Estimated by a model fitted to DFT

| crystal | symmetry | case | theory | remark | result |
|---|---|---|---|---|---|
| wurtzite ZnO | - | N_i defect and Ge on the Zn sublattice side by side | ML-predicted HSE06 | shallow levels aren't counted | transition level below conduction band (+2/+1) 2.1 eV |
| wurtzite AlN | - | 1NN complex of the N_i defect with Mn on the Al sublattice | ML-estimated HSE06 | shallow levels aren't counted | distance of the +2/+1 level below the conduction band 5.03 eV |
| diamond | - | interstitial C and Ag at a site normally held by C on neighbouring sites | estimated HSE06 | shallow levels aren't counted | 0/-1 transition level relative to the CBM (downward) 2.7 eV |
| Si2N2O | Cmc21 | Ge on Si's site next to O on N's site | surrogate HSE06 | shallow levels aren't counted | -1/-3 level below the conduction band minimum 0.1 eV |
| 4H-SiC | P63mc | O at a site normally held by C and the Li interstitial side by side | ML-HSE06 | shallow levels aren't counted | +3/+1 thermodynamic level below the CBM 2.03 eV |
| InGaZnO4 | P2/m | substitutional Mg on the In site and the Zr-on-In substitution side by side, an ordered alloy | surrogate HSE06 | shallow levels aren't counted | energy of the +1/0 transition below the conduction band bottom 2.82 eV |
| β-Ga2O3 | C2/m | oxygen vacancy paired with a gallium interstitial | ML-estimated HSE06 | shallow levels aren't counted | E_C − ε(+1/-1) 0 eV |
| zircon (ZrSiO4) | - | Zr_Si-Cr_i pair | ML-estimated HSE06 | shallow levels aren't counted | distance of the +2/+1 level below the conduction band 3.35 eV |
| quartz-type GeO2 | - | Al_Ge-Cr_i pair | ML-predicted HSE06 | shallow levels aren't counted | energy of the 0/-1 transition below the conduction band bottom 0.46 eV |
| β-Si3N4 | - | Cd in place of one Si atom paired with interstitial O | ML-estimated HSE06 | shallow levels aren't counted | energy of the -2/-4 transition below the conduction band bottom 2.44 eV |
| molybdenite (MoS2) | P63/mmc | Cu_Mo-Na_i pair | surrogate HSE06 | shallow levels aren't counted | -1/-2 thermodynamic level below the CBM 0.65 eV |
| monoclinic ZrO2 | - | Li on the Zr sublattice next to a single Mn atom replacing Zr | surrogate HSE06 | shallow levels aren't counted | charge transition level (+2/+1) below the conduction band minimum 4.66 eV |